Crystal & Space group & System & Functional & Remark & Result \\
\hline
VRh3 on GaP(001) & - & - & ML-r²SCAN with HSE06 band edges & this method failed a lab check & n-type Schottky barrier height 1.19 eV \\
a-Te$_{0.55}$Zr$_{0.4}$Ti$_{0.05}$O$_{x}$ & - & - & ML-r²SCAN+rVV10 & a learned potential made the glass & density 5.24 g/cm³ \\
NaSbO$_{3}$/SrHfO$_{3}$ heterojunction on a (001) CaZr$_{0.5}$Ge$_{0.5}$O$_{3}$ substrate & - & - & an ML model of a dielectric-dependent hybrid + SOC & this method failed a lab check & VBO (first layer − the second layer) -0.62 eV \\
Sr$_{5}$Cr$_{3}$O$_{13}$ & #4 & - & ML-HSE06 & - & estimated energy gap 2.02 eV \\
CrSn$_{17}$O$_{36}$ & #8 & - & ML-r²SCAN+U & - & estimated energy gap 1.09 eV \\
amorphous Al56La44 oxynitride with 47% N & - & - & ML-r²SCAN with HSE06's shift & a learned potential made the glass; this method failed a lab check & estimated Tauc gap energy E$_{T}$ 3.54 eV \\
ZrFe$_{5}$C & #5 & - & ML-r²SCAN & - & estimated energy gap 0.00 eV \\
ZnScGe$_{2}$Se$_{6}$ & #146 & - & ML-r²SCAN & - & enthalpy of formation -0.71 eV per atom \\
Si covered by Si$_{0.6}$Be$_{0.4}$O$_{0.97}$N$_{0.42}$ & - & - & ML-r²SCAN with hybrid band edges & a learned potential made the glass; this method failed a lab check & ΔE$_{c}$ (barrier for electrons) 2.41 eV \\
AlIn$_{2}$GaTe$_{3}$S$_{2}$ & #15 & - & ML-QSGW & - & estimated energy gap 2.31 eV \\
NaGaSi$_{3}$O$_{8}$ & #1 & V$_\text{Na}$, at the allowed chemical potentials that minimize its formation energy & ML-r²SCAN with HSE06 band edges & further charges may be stable & E$_{form}$ (E$_{F}$ at midgap) 0.58 eV \\
a-Zr$_{0.8}$Ti$_{0.12}$Al$_{0.08}$O$_{x}$ & - & - & ML-r²SCAN+rVV10 & a learned potential made the glass & density 5.20 g/cm³ \\
Y$_{2}$NiC$_{6}$Si$_{4}$ & #166 & - & ML-r²SCAN & - & unscreened plasma frequency 2.39 eV \\
amorphous Se74Ta19Mg7 oxide & - & - & ML-r²SCAN & a learned potential made the glass & energy of formation -1.87 eV per atom \\
Zr$_{2}$PtCuAl$_{4}$ & #38 & - & ML-r²SCAN & - & enthalpy of formation -0.75 eV per atom \\
AgAsPbSeS$_{2}$ & #14 & - & ML-r²SCAN+rVV10 & - & α$_{V}$/3 at 300 K 17.2 ppm/°C \\
KNbO$_{3}$/Ba$_{x}$Ca$_{1-x}$HfO$_{3}$ (x = 0.5) heterojunction on a (001) SrTiO$_{3}$ substrate & - & - & an ML model of a dielectric-dependent hybrid + SOC & this method failed a lab check & CBO (second layer − the first layer) 2.81 eV \\
GaAl$_{2}$As$_{3}$ & #9 & Mn$_\text{Ga}$, at the allowed chemical potentials that minimize its formation energy & ML-r²SCAN with HSE06 band edges & further charges may be stable & E$_{form}$ (E$_{F}$ at midgap) 0.48 eV \\
Sr3Ca7Bi2Sb3 & Imm2 & - & ML-r²SCAN & - & α$_{V}$/3 at 300 K 17.5 ppm/°C \\
(331)-oriented Ti$_{2}$TcOs surface & #225 & - & ML-r²SCAN & - & γ$_{surf}$ 3.12 J/m^2 \\
(102)-oriented ZnBeSi$_{2}$N$_{4}$ surface & #82 & - & an ML model of the study of adsorption in HSE06+D4 (starting from r²SCAN's structures) & - & hydrogen adsorption energy E$_{ads}$ at the HSE06-D4 level -1.21 eV \\
Ca7Te & Cmcm & Ca and Te on each other's sites, charge: 0 & ML-r²SCAN & - & total energy change on exchanging the positions of two nearby atoms 1.43 eV \\
LiTaO$_{3}$(11$\bar{2}$0) covered by W(110) & - & - & ML-r²SCAN+rVV10 & this method failed a lab check & interface separation energy 2.21 J/m^2 \\
NbS$_{2}$/WS$_{2}$ monolayer & - & - & ML-r²SCAN+rVV10 with HSE06 band edges & this method failed a lab check & n-type Schottky barrier height 1.98 eV \\